Approximate values: calculated results with some random noise added.

Result for O as an interstitial at the interface of GaAs on Ge(001) (0.78×10¹⁴ per cm²) (remark: a nearly equal site gives another shift), approximate DFT-r2SCAN level, E(impurity at interface) − E(impurity in bulk Ge): 0.0 eV.
In approximate r2SCAN+rVV10 with HSE06 band edges, the valence-band offset (film minus the substrate) associated with a film of rhombohedral InSe(0001) on rhombohedral Sr₂NBr(0001) is 0.5 eV.
For reference, the approximate DFT-HSE06 binding energy of the complex (n-type limit, EF = Ec, energy cost of separating the pair) for Hf on Ga's site next to N on O's site in beta-Ga2O3 (C2/m) is 0.3 eV.
The binding energy of the complex ((Be_{C}-Mg_{C})′′ formed from Be_{C}′ + Mg_{C}′, energy cost of separating the pair) obtained with approximate DFT-r2SCAN for Be on C's site next to Mg on C's site in C (Fd-3m) is 4.09 eV.
Property: lowest obtained energy ΔE_min at 3.57 Å defect spacing and charge 0, measured from the closest-pair configuration; system: the Ge_{Ga}-N_{O} associate in β-gallium oxide (C2/m, monoclinic); approximate DFT-r2SCAN value: about 0.7 eV.
We consider C on O's site next to Hf on Al's site in alpha-Al2O3 (R-3c) (remark: C_O–Hf_Al(-3) has rearranged away from the named sites; the host may rearrange around C_O–Hf_Al(-3)), for which the approximate DFT-HSE06 metastable (3-/2-) thermodynamic transition level below the conduction band edge is about 0.4 eV.
